Estimates, from a fitted model

# ML-estimated heat of formation [eV per atom]; ML-estimated thermal conductivity [W/(m K)]; ML-estimated bulk modulus [gigapascals]; ML-estimated Youngs modulus [GPa]; ML-estimated linear thermal expansion coefficient [10⁻⁶/K]
Zn3O4: -1.5 8.6 150 126 8.6
Au4C3: 0.63 13.2 80 72 13.6
Sr6YPdBr9O5: -2.5 1.19 37 46.6 19.7
K2Ta2Sn2N2O13: -1.9 1.71 73 107 12.3
MgPd0.3125Ni0.9375Sb: -0.49 34.2 90 119 14.6
Y3Cd2Pt: -0.72 13.3 77 89 13.7
DyOF: -4.2 5.1 140 188 12.6
Pr0.6Hf0.4N0.94: -1.8 17.8 170 255 8.4
ErTeCl: -2.0 2.05 31 42.1 14.0
Zr0.95O0.05N0.91: -2.0 55 230 381 8.2
Rb2Cd2PdI6Cl4: -1.0 0.438 13 16.0 30.4
Na2Ge0.7Si0.3O3: -2.3 2.68 59 73 16.7
K2NaCeCl6: -2.4 0.92 21 25.3 26.1
Zr2NiOs: -0.49 18.8 170 159 8.5
MgRu: -0.02 39.5 130 145 12.0
KOsSr4: 0.02 4.99 12 15.1 27.6
NbGa2: -0.32 15.7 130 204 11.0
CeSb6: -0.41 9.0 50 64 14.6
Sb3V: -0.13 4.00 72 93 13.5
Mg3B3VO10: -2.8 5.7 130 185 8.6
LuSiCo4: -0.44 15.6 170 202 11.1
MgCu2GeSe4: -0.59 2.13 64 63 9.1
EuBr2: -2.4 1.02 29 32.5 23.9
BiDy2Zr (Fm-3m): -0.63 9.5 65 79 10.9
Ti2FeCu: -0.18 15.7 140 145 11.3
Ba2ErVWO9: -3.0 1.29 79 99 8.1
Mn2TiO6: -2.3 8.4 200 275 6.9
Ce0.6La1.4ZnS4.13 (I4/mmm): -2.0 1.12 70 81 12.3
Hg2W2S7: -0.42 1.24 28 36.8 19.8
SrSb: -1.1 1.82 38 51 16.3
Tl2NaErCl6: -1.9 0.485 21 24.7 29.1
Ge0.9808Bi0.0192O2: -1.9 26.1 120 168 6.1